* MgZn2NiO4 (Pc): ML-hybrid DFT (HSE06) optical anisotropy Δn 0.02
* Ca3UO6 (R-3): ML-r²SCAN, of the electrons alone, at long wavelengths optical anisotropy Δn 0.03
* Sb2OSe2 (Cm): ML-hybrid DFT (HSE06) optical anisotropy Δn 0.70
* LiAlF4 (I4_1/a): ML-r²SCAN and HSE06 optical anisotropy Δn 0.00
* CaGa2As2O7 (R32): ML-DFT (r2SCAN) optical anisotropy Δn 0.12
* Tl4Zn4Ga5B15O40 (P2/c): ML-r²SCAN and HSE06 optical anisotropy Δn 0.07
* HoAgO2 (P4_32_12): ML-r²SCANh, of the electrons alone, at long wavelengths optical anisotropy Δn 0.03
* Sr2Ca2As2O (R3m): ML-r²SCAN and r²SCAN+rVV10 optical anisotropy Δn 0.10
* BeNb2O6 (C2/m): ML-hybrid DFT (HSE06) optical anisotropy Δn 0.15
* SrNd2O4 (Pnma): ML-hybrid DFT (HSE06) optical anisotropy Δn 0.05
* SrZnOTe (P6_3mc): ML-r²SCAN and r²SCAN+rVV10 optical anisotropy Δn 0.33
* Y2O2(WO3) (Aem2): ML-r²SCAN, of the electrons alone, at long wavelengths optical anisotropy Δn 0.18